Formula  Space group  Case  Method  Result
HfMnIr₂  C222₁, no. 20  -  ML-r²SCAN  smallest eigenvalue of the unscreened plasma frequency tensor 2.6 eV
ZrCu5Y4  P4/mmm  -  ML-r²SCAN  Im(ε) at 633 nm 8
Mg₄TiFe₁₅SiSn₂₁  C2/c, no. 15  -  ML-r²SCAN  absorptive part of the interband relative permittivity at 0.75 eV 42
YLa₆In  P6̄m2, no. 187  -  ML-r²SCAN  absorptive part of the interband relative permittivity at 0.5 eV 98
Ti₂Au₂GaBi (101) surface  I4̄2d, no. 122  from the bulk band edges  ML-HSE06  electron affinity 3.7 eV
Zr₃In₅Ge₃  P4mm, no. 99  -  ML-r²SCAN  reflectance at a wavelength of 650 nm 62 %
In2BAs3  I-4m2  -  ML-r²SCAN+rVV10  hole effective mass along the c axis 0.7 m₀
ScBi₂  I4/mmm, no. 139  -  ML-r²SCAN+rVV10  L* 81